Predictions of a model fitted to DFT for possibly hypothetical materials.

Calculations on monolayer α-In2Se3 (octahedral In down) on Y(0001) with ML-r2SCAN+rVV10 with HSE06 band edges (remark: this method failed a lab check) yield a barrier height ΦBn of 0.05 eV.

With ML-r2SCAN+rVV10 with HSE06 band edges, we obtain for monolayer SnS on Ti(0001) (remark: this method failed a lab check) a barrier height ΦBn of 1.06 eV.

Calculations on monolayer SnSe on Nb2CS2 with ML-r2SCAN+rVV10 with HSE06 band edges (remark: this method failed a lab check) yield a barrier height ΦBn of 1.57 eV.

With ML-r2SCAN+rVV10 with HSE06 band edges, we obtain for monolayer SnS2 on ZrSiTe (remark: this method failed a lab check) a barrier height ΦBn of 0.30 eV.

With ML-r2SCAN+rVV10 with HSE06 band edges, we obtain for monolayer ZrNCl on Cr(110) (remark: this method failed a lab check) a barrier height ΦBn of -0.08 eV.

With ML-r2SCAN+rVV10 with HSE06 band edges, we obtain for single-layer arsenene in contact with Cd(0001) (remark: this method failed a lab check) a barrier height ΦBn of 0.49 eV.

With ML-r2SCAN+rVV10 with HSE06 band edges, we obtain for single-layer α-In2Se3 (tetrahedral In down) in contact with Td-WTe2 (remark: this method failed a lab check) a barrier height ΦBn of 0.74 eV.

With ML-r2SCAN+rVV10 with HSE06 band edges, we obtain for single-layer TiS3 in contact with VTe2 (remark: this method failed a lab check) a barrier height ΦBn of 0.36 eV.